Machine-learning estimates, not calculations

According to ML-predicted HSE06, the Ga_{Si}–Sr_{Si} pair in α-quartz silica (remark: shallow levels aren't counted) has a transition level above valence band (0/-1) of 2.25 eV. At the ML-estimated HSE06 level, the Si_{C}–Sn_{C} pair in cubic diamond (carbon) (remark: shallow levels aren't counted) shows a transition level above valence band (+1/0) of 1.18 eV. At the ML-HSE06 level, Na on In's site next to Y on In's site in InGaZnO4 (P2/m) (an ordered alloy) (remark: shallow levels aren't counted) shows a transition level above valence band (0/-1) of 0.63 eV. According to estimated HSE06, the Ga_{Al}–N_{i} pair in sapphire (alumina) (remark: shallow levels aren't counted) has a transition level above valence band (+1/0) of 2.81 eV.